Fe4Sc3Mg6Hf2Na3 (space group P-6m2) / ML-r2SCAN / daylight through a 10 nm film 29 %
CaSr4Si2 (space group P21/m) / ML-r2SCAN / daylight through a 10 nm film 32 %
PdY6N (space group P-1) / ML-r2SCAN / daylight through a 10 nm film 36 %
Al2PdInSc4 (space group R-3m) / ML-r2SCAN / daylight through a 10 nm film 27 %
Ga2Zr2YCa (space group P63/mmc) / ML-r2SCAN / daylight through a 10 nm film 27 %
TiV12SiPdPt8 (space group I4/mmm) / ML-r2SCAN / daylight through a 10 nm film 14 %
AlAu8Ge2 (space group P2/m) / ML-r2SCAN / daylight through a 10 nm film 23 %
Ag3NaF6 (space group Cmmm) / ML-r2SCAN+U / daylight through a 10 nm film 92 %